Estimates for ideal, clean interfaces

1. Ta2B(101) deposited on Ti2GaN(0001): surrogate r²SCAN+rVV10 work of interfacial separation 4.57 J/m^2
2. Hf3Te2(001) deposited on FeCo(110): surrogate r²SCAN+rVV10 work of interfacial separation 1.04 J/m^2
3. Sn(100) on VN(110) (rock salt structure): surrogate r²SCAN+rVV10 (remark: this method has passed no lab check, and failed one on pairs that react) work of separation (WoS) 1.75 J/m^2
4. Ta(110)/La2SiO5(100) (X1 oxyorthosilicate structure) stack: surrogate r²SCAN+rVV10 (remark: this method failed a lab check: a work of adhesion's change between two substrates) work of separation (WoS) 1.53 J/m^2